ML estimates for materials that may not exist (not simulated directly)

1. Fm-3m Ni(100) on R-3m Ba2NF(10-14): ML-r2SCAN+rVV10 with HSE06 band edges (remark: this method failed a lab check) electron barrier 0.6 eV
2. Fm-3m YB12(111) on P42/mbc SeO2(100): ML-r2SCAN+rVV10 with HSE06 band edges (remark: this method failed a lab check) electron barrier 2.4 eV
3. NiAl (110)/PbS (111) Schottky contact: ML-r2SCAN+rVV10 with HSE06 band edges (remark: this method failed a lab check) electron barrier 0.3 eV
4. Pt2B (0001)/MgSc2S4 (100) Schottky contact: ML-r2SCAN+rVV10 with HSE06 band edges (remark: this method failed a lab check) electron barrier 0.5 eV
5. Fm-3m Co2MnSi(110) on Fm-3m Cs2ZrCl6(100): ML-r2SCAN+rVV10 with HSE06 band edges (remark: this method failed a lab check) electron barrier 1.7 eV
6. AuSn (0001)/SrCuAs (0001) Schottky contact, fit 2: ML-r2SCAN+rVV10 with HSE06 band edges (remark: this method failed a lab check) electron barrier 0.8 eV
7. TmTl (110)/KBr (110) Schottky contact: ML-r2SCAN+rVV10 with HSE06 band edges (remark: this method failed a lab check; 4f levels left out) electron barrier 0.9 eV
8. YPd3 (110)/GaAs (110) Schottky contact: ML-r2SCAN+rVV10 with HSE06 band edges (remark: this method failed a lab check) electron barrier 0.9 eV